Nitrogen substituting for oxygen (N_{O}) in orthorhombic Rb₂UO₂(V₂O₇) in Pmmn, no. 59 was studied in ML-r²SCAN with HSE06 band edges (remark: further charges may be stable), where its ε(1-/0) − E_v equals 2.0 eV.
C on O's site in SiO2 in Cc was studied in ML-hybrid DFT (HSE06) (remark: further charges may be stable), where its ε(1-/0) − E_v equals 5.2 eV.
Within ML-r²SCAN with HSE06 band edges, F on Se's site in Mg5SeS4 in I4/mmm (remark: further charges may be stable) is found to have an ε(1-/0) − E_v of 3.4 eV.
Within ML-r²SCAN+rVV10 with HSE06 band edges, N on Se's site in Cu2CdGeTe2Se2 in Fmm2 (remark: further charges may be stable) is found to have an ε(1-/0) − E_v of 0.0 eV.